ML estimates for possibly hypothetical materials:

## monoclinic Li₃La₅Zn intermetallic in C2, #5
ML-r2SCAN results
interband ε_2 at 1.5 eV: 30

## tetragonal TiZn₂Ga₅ intermetallic in I4/mmm, #139
ML-r2SCAN results
interband ε_2 at 1.5 eV: 46

## hexagonal Y₃PtAl₃Sn₂ intermetallic in P6̄2m, #189
ML-r2SCAN results
interband ε_2 at 1.5 eV: 22

## hexagonal AlMg₂La₂Ca₆Sr₈ in P6̄m2, #187
ML-r2SCAN results
interband ε_2 at 1.5 eV: 15

## Ca2ZrAl5SiAg3 in Pmm2
ML-r2SCAN results
interband ε_2 at 1.5 eV: 25

## hexagonal strontium copper phosphide SrCuP in P6̄m2, #187
ML-r2SCAN results
interband ε_2 at 1.5 eV: 1.3

## Au3SnSb in P21/m
ML-r2SCAN+rVV10 results
interband ε_2 at 1.5 eV: 30

## monoclinic Y₂InCu₂ intermetallic in C2/c, #15
ML-r2SCAN results
interband ε_2 at 1.5 eV: 24